ML estimates for possibly hypothetical materials (not first-principles results):

- W (110) in contact with Al-terminated Ti₂AlN (0001) (211 MAX structure): ML-r2SCAN+rVV10 (remark: this method failed a lab check) work of interfacial separation per unit area 4.6 J/m2
- PdInTe [#156]: ML-r2SCAN+rVV10 bulk modulus B 59 GPa
- NbLi₃O₄ [#217], vanadium incorporated on the niobium sublattice: ML-r2SCAN with HSE06 band edges (remark: further charges may be stable) E(-/0) - E_VBM 3.8 eV
- amorphous In55Si24Zn11Al10 oxide: ML-r2SCAN+rVV10 (remark: a learned potential made the glass) energy of formation from the elements -2.2 eV per atom
- Au₃In contact on 6H-SiC (000-1): ML-r2SCAN meta-GGA areal energy density of the interface 1.5 J/m2
- Ti₂Hf₁₄YLiO₃₄ [#62], hafnium self-interstitial: ML-r2SCAN with HSE06 band edges (remark: further charges may be stable) E(0/+) - E_VBM 4.1 eV
- Cu2MnAl-type AlMnTi₂(110): ML-r2SCAN meta-GGA WF 4.5 eV
- BaSbO2Cl [Cmcm]: ML-r2SCAN0 formation energy per atom -2.4 eV per atom